{"formula": "monolayer MoSSe (Se side down) on HfSiS", "xc": "ML-r2SCAN+rVV10 with HSE06 band edges", "remark": "this method failed a lab check", "electron injection barrier [eV]": 1.17}